ML estimates for possibly hypothetical materials:

Task: estimate the ML-r2SCAN meta-GGA result for Ga2Sb4Ir3 (No. 205).
Answer: interband ε2 (1.5 eV) 13.4

Task: estimate the ML-r2SCAN+U shifted to the HSE06 gap result for Cu3In2Al6Sr4O18 (No. 7).
Answer: onset of direct absorption at 1 per μm 1.86 eV

Q: What does ML-r2SCAN+rVV10 give for the potassium indium sulfide K3InS3 (No. 152)?
A: The electron density of states mass is 0.38 m_e.

Q: What does ML-r2SCAN+rVV10 give for Ni3CuTl8Ta4As8 (No. 44)?
A: The density is 9.8 g/cm³.

Task: estimate the ML-HSE06+SOC result for In0.6875Ga0.3125As0.5625P0.4375/Zn0.5625Cd0.4375Se on InP(001).
Answer: estimated first layer's gap 0.91 eV

Task: estimate the ML-r2SCAN shifted to the HSE06 gap result for Ca5P3H (No. 193).
Answer: refractive index at 589 nm 3.27

Task: estimate the ML-r2SCAN meta-GGA result for RuHfPd (P4/nmm).
Answer: absorption of a small sphere in water (400 to 700 nm) 10.4 μm²/μm³

Task: estimate the ML-r2SCAN meta-GGA result for HfPd3Si2 (P63/mmc).
Answer: cohesive energy 5.36 eV/atom

Task: estimate the ML-HSE06 hybrid DFT result for CsRe3S6F10 (P3221).
Answer: estimated least direct gap with spin-orbit coupling 3.01 eV

Task: estimate the ML-r2SCAN meta-GGA result for the potassium neptunium silver oxide K3NpAgO5 (No. 87).
Answer: electron density of states mass 16.7 m_e

Task: estimate the ML-r2SCAN meta-GGA result for the barium calcium hydride Ba4CaH10 (No. 166).
Answer: distance to the next conduction band 0.43 eV

Q: What does ML-r2SCAN+U give for the sodium chromium fluoride Na3CrF7 (No. 8)?
A: The magnetisation is 0.179 T.